the Mo₂N (001)/Ir (111) interface was studied in ML-r2SCAN+rVV10 (remark: this method failed a lab check), where its work of adhesion (at most twice the metal's surface energy) equals 4.3 J/m².
Within ML-r2SCAN+rVV10, the BeAl₂O₄ (101)/La (001) interface (remark: this method failed a lab check) is found to have a work of adhesion (at most twice the metal's surface energy) of 1.6 J/m².